Machine-learning estimates, not calculations

surrogate hybrid DFT (HSE06) gives the complex formed by vanadium at the silicon position and sulfur at the silicon position in 4H-SiC (remark: shallow levels aren't counted) an E(0/+1) - E_VBM of 2.21 eV.
surrogate hybrid DFT (HSE06) gives In on Ga's site next to interstitial Cu in β-Ga2O3 (space group C2/m) a binding energy for neutral pair from neutral constituents (positive means attraction) of 0.04 eV.
ML-hybrid DFT (HSE06) predicts that Hf on B's site next to O on N's site in h-BN (space group P63/mmc) has a binding energy for EF at the VBM (positive means attraction) of -0.26 eV.
ML-DFT (r2SCAN) predicts that diffusion of silicon-site tin via silicon vacancies in fluorite-type CoSi2 has a migration barrier of 2.3 eV.
estimated hybrid DFT (HSE06) predicts that the complex formed by yttrium at the aluminum position and strontium at the aluminum position in wurtzite AlN (space group P6_3mc) has a binding energy for EF at the VBM (positive means attraction) of -0.1 eV.
ML-hybrid DFT (HSE06) gives the complex formed by the iron interstitial and the beryllium interstitial in monoclinic HfO2 (space group P2_1/c) a binding energy for EF at the CBM (positive means attraction) of 0.4 eV.
ML-estimated hybrid DFT (HSE06) gives diffusion of oxygen-site selenium via oxygen vacancies in zircon-type ZrSiO4 (charge state -2) a migration barrier of 4.51 eV.
estimated hybrid DFT (HSE06) gives the complex formed by the zinc vacancy and silicon at the selenium position in zinc-blende ZnSe (space group F-43m) (remark: shallow levels aren't counted) an E(+2/+3) - E_VBM of 0.18 eV.
estimated DFT (r2SCAN) gives diffusion of zinc-site zirconium via zinc vacancies in wurtzite ZnO (charge state -2) a migration barrier of 1.35 eV.
ML-estimated hybrid DFT (HSE06) gives the complex formed by an oxygen-on-zirconium antisite defect and carbon at the oxygen position in baddeleyite (ZrO2) (remark: shallow levels aren't counted) an E(0/+1) - E_VBM of 3.27 eV.
estimated hybrid DFT (HSE06) gives the complex formed by the chromium interstitial and rhenium at the aluminum position in theta-Al2O3 (remark: shallow levels aren't counted) an E(+1/+2) - E_VBM of 3.22 eV.
estimated hybrid DFT (HSE06) predicts that the complex formed by tin at the gallium position and bromine at the arsenic position in zinc-blende GaAs has a binding energy for Br_As× + Sn_Ga• + 2 e⁻ -> (Br_As-Sn_Ga)′ (positive means attraction) of 0.4 eV.